Read every value below as a machine-learned estimate of what the stated method would give, not as a calculation or measurement. Some random noise has been added.

For reference, the surrogate r2SCAN meta-GGA relaxed interfacial work of separation for Al3Sc(111) deposited over N impurities at 9.3e14 cm⁻² on silicon carbide (11-20) (4H structure) (remark: not checked against measurements) is 2.1 J/m².
With surrogate r2SCAN+rVV10, the relaxed work of adhesion for silver(001) deposited over S at a coverage of 0.55 ML on Ta-ended Ta2AlC(0001) (211 MAX structure) (remark: this method has passed no lab check, and failed one on pairs that react) is 0.9 J/m².
As for gold(001) bonded to hafnium germanate (001) (scheelite structure) with S impurities at 1.1e15 cm⁻² in between (remark: not checked against measurements), the relaxed separation work (lower of the values for leaving the impurity on the film or on the substrate) with surrogate r2SCAN meta-GGA comes out at 0.20 J/m².
Estimated work of separation (relaxed, with the impurity staying on whichever surface gives the lower energy) for indium(101) deposited over 1.2e15 Cl atoms per square centimetre on dimolybdenum carbide (111) (ζ-Fe2N structure) (remark: this method has passed no lab check, and failed one on pairs that react) (surrogate r2SCAN+rVV10): 1.5 J/m².
In this work, the relaxed film-substrate work of separation for the titanium aluminide (101)/Hf-ended strontium hafnate (010) (orthorhombic perovskite structure) junction incorporating 1.0e15 atoms/cm² of F (remark: this method failed a lab check: a work of adhesion's change between two substrates) at the surrogate r2SCAN+rVV10 level is 0.79 J/m².
The short answer is that the surrogate r2SCAN meta-GGA relaxed work of separation (impurity left on the energetically preferred surface) for the bismuth(0001)/platinum silicide (111) (MnP structure) boundary decorated with 2.3 atoms of Si per square nanometre (remark: not checked against measurements) is 0.6 J/m².
In the case of iridium(111) deposited over F at an areal density of 6.8 nm^-2 on zirconia(-111) (baddeleyite structure) (remark: not checked against measurements), the relaxed separation work (lower of the values for leaving the impurity on the film or on the substrate) from surrogate r2SCAN meta-GGA is 1.3 J/m².
In surrogate r2SCAN+rVV10, the impurity-modified work of separation associated with Cu3Au(111) on Co-ended cobalt monosilicide (111) (FeSi structure) with Ti at a dose of 6.0e14 cm^-2 between them (remark: this method has passed no lab check, and failed one on pairs that react) is 3.1 J/m².
For an interface holding 3/4 ML of Zr between molybdenum(110) and zirconium carbide (110) (rock salt structure) (remark: this method has passed no lab check, and failed one on pairs that react), the surrogate r2SCAN+rVV10 interfacial work of separation is about 3.7 J/m².
If you need the relaxed separation work (lower of the values for leaving the impurity on the film or on the substrate) for tungsten disilicide (101) (molybdenum disilicide structure) coated with gallium(010), with 1.1e15 atoms/cm² of C at the boundary (remark: this method has passed no lab check, and failed one on pairs that react), surrogate r2SCAN+rVV10 gives 1.6 J/m².
In this work, the film-substrate work of separation (including relaxation, with the impurity remaining on the surface where it is more stable) for the rhodium(001)/silicon carbide (10-10) (4H structure) junction incorporating an amount of F equivalent to 0.92 ML (remark: not checked against measurements) at the surrogate r2SCAN meta-GGA level is 0.2 J/m².
If surrogate r2SCAN meta-GGA is used for an overlayer of niobium(110) on TiO2-ended barium titanate (001) (cubic perovskite structure) with 7.4 atoms of N per square nanometre at the buried interface (remark: not checked against measurements), the resulting relaxed adhesion energy (work per area to split the interface, minimized over which surface keeps the impurity) is 1.9 J/m².
In surrogate r2SCAN meta-GGA, the relaxed separation work associated with the interface between strontium(001) and Zr-ended zirconium diboride (0001) (aluminium diboride structure) containing 1.50 ML of S (remark: not checked against measurements) is about 0.6 J/m².
Modelling the nickel monoaluminide (110)-on-N-ended ditantalum nitride (-12-11) (ε-Fe2N structure) interface carrying 0.88 ML of F (remark: not checked against measurements) with surrogate r2SCAN meta-GGA, one finds that the interfacial work of separation (both surfaces relaxed, impurity retained by the one that binds it more strongly) is 0.2 J/m².
The short answer is that the surrogate r2SCAN meta-GGA relaxed separation work for an interface holding a sheet density of 8.0e14 Cl atoms per cm² between gallium(010) and magnesium fluoride (100) (rutile structure) (remark: not checked against measurements) is about 0.1 J/m².
Our surrogate r2SCAN+rVV10 estimate of the relaxed separation work (lower of the values for leaving the impurity on the film or on the substrate) for lead(001) deposited over 2/3 ML of B on N-ended Ti3AlN(001) (antiperovskite structure) (remark: this method has passed no lab check, and failed one on pairs that react) is 1.2 J/m².
Q: What is the surrogate r2SCAN+rVV10 relaxed work of separation (impurity left on the energetically preferred surface) for ruthenium aluminide (110) on calcium fluoride (110) (fluorite structure) with 0.42 ML of S trapped beneath the film (remark: this method failed a lab check: a work of adhesion's change between two substrates)? A: 0.4 J/m².
For silver(001) on Al-ended Ti2AlN(0001) (211 MAX structure) with B impurities at 5.5e14 cm⁻² trapped beneath the film (remark: not checked against measurements), the work of separation (relaxed separated slabs minus the joined interface, per unit area, with the impurity on its preferred side) at the surrogate r2SCAN meta-GGA level of theory is 1.0 J/m².
